Task: estimate the ML-r2SCAN result for NbCu₆Ag (P4/mmm, #123).
Answer: modulus of elasticity in shear 51 GPa

Q: What does ML-r2SCAN give for Li7Nb2O8 (P-1)?
A: The ε(0) is 20.3.

Task: estimate the ML-HSE06 + SOC result for InP0.6875Sb0.3125/In0.0625Al0.25Ga0.6875P on AlP0.75Sb0.25(001) (remark: this method failed a lab check).
Answer: conduction band lineup (In₀.₀₆₂₅Al₀.₂₅Ga₀.₆₈₇₅P measured from InP₀.₆₈₇₅Sb₀.₃₁₂₅) 0.35 eV

Task: estimate the ML-r²SCAN with HSE06 band edges result for TiB on 4H-SiC(000-1) (remark: this method failed a lab check).
Answer: electron barrier height 0.91 eV

Task: estimate the ML-r2SCAN result for Li5Ga3B12H24 (P21).
Answer: hole eff. mass 5.6 mₑ

Q: What does ML-r²SCAN+rVV10 give for C₂₈H₂₀Cl₆FeP₄ (P1̄, #2)?
A: The E_f is -0.09 eV per atom.

Task: estimate the ML-r2SCAN result for AcSb₂O₄I (Pnnm, #58).
Answer: predicted bandgap 2.44 eV

Task: estimate the ML-HSE06 result for Mn₈Sb₁₆O₃₃ (P4̄m2, #115).
Answer: electronic contribution to the dielectric constant 4.44

Task: estimate the ML-r2SCAN result for BaCaYRuO₆ (Pc, #7) (300 K).
Answer: isotopically pure lattice thermal conductivity 2.33 W/m·K

Q: What does ML-r²SCAN+rVV10 with HSE06 band edges give for bcc Nb(110) on top of antifluorite Na₂Te(110) (remark: this method failed a lab check)?
A: The electron barrier height is 0.19 eV.

Q: What does ML-r2SCAN give for Mn₁₃V₂Co₆Ir (P1̄, #2)?
A: The E_f is -0.12 eV per atom.

Task: estimate the ML-r2SCAN result for Ca₂Ag₂ZnO₂Se₂ (C2/m, #12).
Answer: electron effective mass 0.259 mₑ

Q: What does an ML model of the study of a defect (r²SCAN, against HSE06's band edges) give for an oxygen interstitial (Oᵢ) in Ba₂MgO₃ (P3̄m1, #164) (remark: further charges may be stable)?
A: The formation energy of the defect with the Fermi level at mid-gap, under growth conditions that favour it is 0.75 eV.

Task: estimate the ML-r2SCAN result for Sr in Ag at 500 K.
Answer: grain-boundary segregation free energy ΔG_seg -0.94 eV

Task: estimate the ML-r2SCAN result for the (31-1) surface of Hf5Mo (C2/m).
Answer: surface energy 1.92 J/m^2

Q: What does ML-r2SCAN give for TaTcAs₂Ir₄O₁₄ (Cmmm, #65)?
A: The predicted bandgap is 0.00 eV.